# Learned estimates of DFT results for real and hypothetical materials

ML-DFT (r2SCAN) run on Li₂La₆Sc₃Ti₅O₇ (P4/mmm, #123) finished: K0 = 92 GPa